Estimates from a network trained on simulations for known or invented materials (not first-principles results):

| Formula | Symmetry | System | Theory | Remark | Formation energy with Fermi level at valence band top (charge -1) [eV] |
|---|---|---|---|---|---|
| CuPSe$_3$ | P4$_2$/mnm, #136 | nickel substitutional on phosphorus, at the defect's most favorable μ limit | ML-r²SCAN+rVV10 with HSE06 band edges | further charges may be stable | 2.2 |
| ZnCu$_2$SiTe$_3$S | Cm, #8 | vanadium substitutional on copper, at the defect's most favorable μ limit | ML-r²SCAN with HSE06 band edges | further charges may be stable | 3.9 |